| crystal | method | remark | n-SBH [eV] |
|---|---|---|---|
| hcp Os (0001) deposited on corundum-type Mg4Nb2O9 (0001) | ML-r2SCAN+rVV10 with HSE06 band edges | this method failed a lab check | 2.33 |
| Pnnm CuSe2(101) on Fm-3m K2Se(111) | ML-r2SCAN+rVV10 with HSE06 band edges | this method failed a lab check | 2.59 |
| orthorhombic LaRh (010) deposited on β-SiB3 (100) | ML-r2SCAN+rVV10 with HSE06 band edges | this method failed a lab check | 0.91 |
| cubic HfB12 (110) deposited on cubic BP (110) | ML-r2SCAN+rVV10 with HSE06 band edges | this method failed a lab check | 1.27 |
| tetragonal TiAl (101) deposited on cubic GaP (110) | ML-r2SCAN+rVV10 with HSE06 band edges | this method failed a lab check | 0.99 |
| hcp Os (0001) deposited on monoclinic HfSe3 (001) | ML-r2SCAN+rVV10 with HSE06 band edges | this method failed a lab check | 0.03 |
| cubic YPt3 (110) deposited on trigonal La2O2Se (01-11) | ML-r2SCAN+rVV10 with HSE06 band edges | this method failed a lab check | 1.58 |
| orthorhombic ZrPtGe (100) deposited on rhombohedral B6P (10-11), lattice match 3 | ML-r2SCAN+rVV10 with HSE06 band edges | this method failed a lab check | 1.36 |
| cubic ZrRu (110) deposited on cubic InAs (111)A | ML-r2SCAN+rVV10 with HSE06 band edges | this method failed a lab check | -0.21 |
| orthorhombic NiSi (001) deposited on rhombohedral MgCN2 (01-12) | ML-r2SCAN+rVV10 with HSE06 band edges | this method failed a lab check | 1.93 |
| cubic YSb (100) deposited on tetragonal BaTiO3 (100) | ML-r2SCAN+rVV10 with HSE06 band edges | this method failed a lab check | 0.09 |
| fcc Cu (111) deposited on monoclinic V2O5 (001) | ML-r2SCAN+rVV10 with HSE06 band edges | this method failed a lab check | 0.32 |